Surrogate-model predictions

crystal, theory, remark, interfacial work of separation [J m-2]
Cmcm Pd3S(111) on Pnma GeSe(100), ML-estimated r²SCAN+rVV10, this method failed a lab check: work of separation, 1.63
trinickel silicide (100) (Pm3̄m) on top of molybdenum monocarbide (101̄0) (P6̄m2), ML-estimated r²SCAN+rVV10, -, 5.56